| Formula | Space group | System | Theory | Result |
|---|---|---|---|---|
| Ra2Pa2O7 | Imma, No. 74 | - | ML-DFT-r2SCAN | κL (avg., isotopically pure, 300 K, r2SCAN-BTE) 1.71 W/(m K) |
| Cu2MgHfTe4 | P-42m, No. 111 | temperature: 300 K | ML-r2SCAN+rVV10 | isotopically pure lattice thermal conductivity 3.3 W/(m K) |
| Si7As9P2 | R3m, No. 160 | temperature: 300 K | ML-r2SCAN+rVV10 | isotopically pure lattice thermal conductivity 23.8 W/(m K) |
| Cs3InGa2Te2Se4 | P-1, No. 2 | temperature: 300 K | ML-r2SCAN+rVV10 | isotopically pure lattice thermal conductivity 0.36 W/(m K) |
| BaAgScS3 | P2_1/m, No. 11 | - | ML-DFT-r2SCAN | κL (avg., isotopically pure, 300 K, r2SCAN-BTE) 1.52 W/(m K) |
| ordered ZnTe0.75Se0.25 | P-4m2, No. 115 | - | ML-r2SCAN+rVV10 | κL (avg., isotopically pure, 300 K, r2SCAN-BTE) 12.2 W/(m K) |
| Ho4Pb3O9 | C2/m | - | ML-DFT-r2SCAN | κL (avg., isotopically pure, 300 K, r2SCAN-BTE) 2.41 W/(m K) |
| BaCaZnS3 | Cmcm, No. 63 | temperature: 300 K | ML-r2SCAN+rVV10 | isotopically pure lattice thermal conductivity 2.59 W/(m K) |
| Nb3O7F | Cmm2, No. 35 | temperature: 300 | ML-DFT-r2SCAN | κL (avg., isotopically pure, 300 K, r2SCAN-BTE) 7.4 W/(m K) |
| Rb2Gd6N2Te7 | C2/m, No. 12 | temperature: 300 K | ML-r2SCAN+rVV10 | isotopically pure lattice thermal conductivity 0.96 W/(m K) |
| SrCa2Te3 | P-3m1 | at 300 K | ML-r2SCAN+rVV10 | isotopically pure lattice thermal conductivity 7.0 W/(m K) |
| CsK16Rb7Bi8Cl48 | Cmce, No. 64 | temperature: 300 | ML-r2SCAN+rVV10 | κL (avg., isotopically pure, 300 K, r2SCAN-BTE) 0.36 W/(m K) |
| BaGa4Te7 | Pmn2_1, No. 31 | temperature: 300 | ML-DFT-r2SCAN | κL (avg., isotopically pure, 300 K, r2SCAN-BTE) 0.48 W/(m K) |
| Cr(SO4)F | P-1 | at 300 K | ML-r2SCAN+U | isotopically pure lattice thermal conductivity 5.5 W/(m K) |
| FeCdF4 | I41/amd | at 300 K | ML-DFT-r2SCAN | isotopically pure lattice thermal conductivity 3.16 W/(m K) |
| Sr2TmSbO6 | P2_1/c, No. 14 | - | ML-DFT-r2SCAN | κL (avg., isotopically pure, 300 K, r2SCAN-BTE) 3.8 W/(m K) |